- non-crystalline B52N48 (at.%, 2.151 g/cm3): ML-DFT-r2SCAN (remark: a learned potential made the glass) static dielectric constant 6.40
- non-crystalline (SiO2)0.77(Al2O3)0.149(TiO2)0.08: ML-DFT-r2SCAN (remark: a learned potential made the glass) static dielectric constant 4.99
- non-crystalline Si0.59B0.22Al0.11Y0.08O0.77N0.683: ML-DFT-r2SCAN (remark: a learned potential made the glass) static dielectric constant 7.20
- non-crystalline (Y2O3)0.525(Nb2O5)0.169(BaO)0.305: ML-DFT-r2SCAN (remark: a learned potential made the glass) static dielectric constant 18.4
- non-crystalline Ti31Hf23Ga10Se36 (at.%): ML-DFT-r2SCAN (remark: a learned potential made the glass) static dielectric constant 18.2
- amorphous As40Se46S14: ML-DFT-r2SCAN (remark: a learned potential made the glass) static dielectric constant 10.7
- non-crystalline (SiO2)0.77(ZrO2)0.16(Al2O3)0.053(Nb2O5)0.016: ML-DFT-r2SCAN (remark: a learned potential made the glass) static dielectric constant 5.51
- non-crystalline (La2O3)0.88(B2O3)0.12: ML-DFT-r2SCAN (remark: a learned potential made the glass) static dielectric constant 25.0
- non-crystalline Ge34As31Te31S4 (at.%): ML-DFT-r2SCAN (remark: a learned potential made the glass) static dielectric constant 22.3
- non-crystalline (Y2O3)0.639(TiO2)0.361: ML-DFT-r2SCAN (remark: a learned potential made the glass) static dielectric constant 20.2
- amorphous Ti61Se31La8 oxide: ML-DFT-r2SCAN (remark: a learned potential made the glass) static dielectric constant 21.7
- non-crystalline (SiO2)0.682(Al2O3)0.117(ZrO2)0.201: ML-DFT-r2SCAN (remark: a learned potential made the glass) static dielectric constant 6.26
- non-crystalline (BaO)0.958(Sc2O3)0.042: ML-DFT-r2SCAN (remark: a learned potential made the glass) static dielectric constant 17.8
- non-crystalline (TiO2)0.65(GeO2)0.2(WO3)0.15: ML-DFT-r2SCAN (remark: a learned potential made the glass) static dielectric constant 18.2
- non-crystalline As6Te17Se75S2 (at.%): ML-DFT-r2SCAN (remark: a learned potential made the glass) static dielectric constant 13.2
- non-crystalline Sr0.56Hf0.44O0.797N0.429: ML-DFT-r2SCAN (remark: a learned potential made the glass) static dielectric constant 15.6
- non-crystalline (Ta2O5)0.646(Sc2O3)0.124(SiO2)0.23: ML-DFT-r2SCAN (remark: a learned potential made the glass) static dielectric constant 15.6
- non-crystalline (HfO2)0.644(TiO2)0.244(La2O3)0.111: ML-DFT-r2SCAN (remark: a learned potential made the glass) static dielectric constant 21.9
- amorphous Zr35Al24Ta22La19 oxynitride with 28% N: ML-DFT-r2SCAN (remark: a learned potential made the glass) static dielectric constant 21.8
- non-crystalline In33Sb26Se41 (at.%): ML-DFT-r2SCAN (remark: a learned potential made the glass) static dielectric constant 30.8
- non-crystalline Hf0.8B0.2O0.486N0.943: ML-DFT-r2SCAN (remark: a learned potential made the glass) static dielectric constant 22.8
- non-crystalline (HfO2)0.561(Al2O3)0.22(MgO)0.22: ML-DFT-r2SCAN (remark: a learned potential made the glass) static dielectric constant 14.2
- non-crystalline (SiO2)0.65(Nb2O5)0.219(ZrO2)0.1(La2O3)0.031: ML-DFT-r2SCAN (remark: a learned potential made the glass) static dielectric constant 9.5
- amorphous Fe82B18 oxynitride with 87% N: ML-DFT-r2SCAN (remark: a learned potential made the glass) static dielectric constant 15.9